# Estimates from a network trained on simulations for possibly hypothetical materials

ML-r²SCAN with HSE06 band edges run on Al₂O₃ (R3̄c), C_Al center (remark: further charges may be stable) finished: (+1/0) defect level above the top of the valence band = 4.6 eV
ML-DD-RSH-CAM run on RbDyO2 (R-3m), Zr on Dy's site (remark: further charges may be stable; 4f levels left out) finished: (+1/0) defect level above the top of the valence band = 6.1 eV
ML-HSE06 hybrid DFT run on InVO4 (Pbcn), Cl on O's site (remark: further charges may be stable) finished: (+1/0) defect level above the top of the valence band = 2.5 eV
ML-HSE06 hybrid DFT run on ordered Hg₀.₅Cd₀.₅Te (Pmn2₁), La_Hg center (remark: further charges may be stable) finished: (+1/0) defect level above the top of the valence band = 0.7 eV
ML-HSE06 hybrid DFT run on Hf2ON2 (I4/mmm), Nb on Hf's site (remark: further charges may be stable) finished: (+1/0) defect level above the top of the valence band = 2.5 eV
ML-r²SCAN+rVV10 with HSE06 band edges run on NdS₃Tm (P2₁/m), Tl_S center (remark: further charges may be stable; 4f levels left out) finished: (+1/0) defect level above the top of the valence band = 1.3 eV
ML-HSE06 hybrid DFT run on HfO₂ (Pca2₁), Hᵢ center (remark: further charges may be stable) finished: (+1/0) defect level above the top of the valence band = 4.2 eV
ML-r²SCAN+rVV10 with HSE06 band edges run on CuLa₃Se₇Sn (P6₃), Sb_Sn center (remark: further charges may be stable) finished: (+1/0) defect level above the top of the valence band = 1.1 eV